Approximate values from a learned model for real and hypothetical materials (not simulated directly).

We ran ML-r²SCAN on Bi in the Mo matrix (T = 650 K) and found that its intergranular segregation free energy is -1.63 eV.
We ran ML-r2SCAN+rVV10 on non-crystalline BaO-Al2O3 (molar ratio 69.3:30.7) (remark: a learned potential made the glass) and found that its dens. is 4.55 g/cm3.